Surrogate-model predictions for real and hypothetical materials:

We ran ML-DFT-r2SCAN on Ga4AsN3 (P-43m, cubic) (remark: without LO-TO splitting) and found that its ω_max(Γ) is 586 cm^-1.
We ran ML-DFT-r2SCAN on H4Ga3Si3O12Cl (P-43n, cubic) (remark: without LO-TO splitting) and found that its ω_max(Γ) is 3343 cm^-1.
When ZnCl2 (P-3m1, trigonal) is calculated with ML-r²SCAN+rVV10 (remark: without LO-TO splitting), the ω_max(Γ) is 279 cm^-1.
When CaCdTe2 (Pmn21) is calculated with ML-r²SCAN+rVV10 (remark: without LO-TO splitting), the ω_max(Γ) is 207 cm^-1.
When YSc3Sn3Te8Se2 (P3m1) is calculated with ML-r²SCAN+rVV10 (remark: without LO-TO splitting), the ω_max(Γ) is 255 cm^-1.
When KNiNpS3 (Cmcm, orthorhombic) is calculated with ML-DFT-r2SCAN (remark: without LO-TO splitting), the ω_max(Γ) is 335 cm^-1.
When Sr3TiSnO7 (I4mm, tetragonal) is calculated with ML-DFT-r2SCAN (remark: without LO-TO splitting), the ω_max(Γ) is 757 cm^-1.
When Si3MoW2Se3S9 (P-6m2, hexagonal) is calculated with ML-r²SCAN+rVV10 (remark: without LO-TO splitting), the ω_max(Γ) is 577 cm^-1.
When ZnMn3O7 (P32, trigonal) is calculated with ML-r²SCAN+U (remark: without LO-TO splitting), the ω_max(Γ) is 741 cm^-1.
We ran ML-DFT-r2SCAN on Zn2InAl3O8 (R-3m, rhombohedral) (remark: without LO-TO splitting) and found that its ω_max(Γ) is 728 cm^-1.
When CaSc2Se4 (P2/m, monoclinic) is calculated with ML-r²SCAN+rVV10 (remark: without LO-TO splitting), the ω_max(Γ) is 287 cm^-1.
We ran ML-r²SCANh on MgCd2O3 (Cmc21) (remark: without LO-TO splitting) and found that its ω_max(Γ) is 558 cm^-1.
When NaCuVO4 (I-4, tetragonal) is calculated with ML-DFT-r2SCAN (remark: without LO-TO splitting), the ω_max(Γ) is 889 cm^-1.
We ran ML-r²SCAN+U on Y2FeTa3O12 (Pc, monoclinic) (remark: without LO-TO splitting) and found that its ω_max(Γ) is 873 cm^-1.
We ran ML-DFT-r2SCAN on NdOI (P4/nmm) (remark: without LO-TO splitting) and found that its ω_max(Γ) is 483 cm^-1.
We ran ML-DFT-r2SCAN on Rb2AsTe2 (C2/m, monoclinic) (remark: without LO-TO splitting) and found that its ω_max(Γ) is 221 cm^-1.
When SrMnTeO5 (C2/c, monoclinic) is calculated with ML-r²SCAN+U (remark: without LO-TO splitting), the ω_max(Γ) is 750 cm^-1.
When Na2ZnHg3I2O12 (P21/c) is calculated with ML-DFT-r2SCAN (remark: without LO-TO splitting), the ω_max(Γ) is 742 cm^-1.
We ran ML-r²SCAN+rVV10 on Sr9Cr5O18 (Cmc21, orthorhombic) (remark: without LO-TO splitting) and found that its ω_max(Γ) is 768 cm^-1.
When InPO4 (C2/m, monoclinic) is calculated with ML-DFT-r2SCAN (remark: without LO-TO splitting), the ω_max(Γ) is 1172 cm^-1.
When AgSnSbTe3 (P21/m) is calculated with ML-r²SCAN+rVV10 (remark: without LO-TO splitting), the ω_max(Γ) is 149 cm^-1.
When Y3Ag3TeS8 (R-3m, rhombohedral) is calculated with ML-r²SCANh (remark: without LO-TO splitting), the ω_max(Γ) is 294 cm^-1.
When Na2Sr3I8 (R-3m) is calculated with ML-DFT-HSE06 (remark: without LO-TO splitting), the ω_max(Γ) is 163 cm^-1.
We ran ML-DFT-HSE06 on Sr4Fe3MoO12 (Im-3m, cubic) (remark: without LO-TO splitting) and found that its ω_max(Γ) is 773 cm^-1.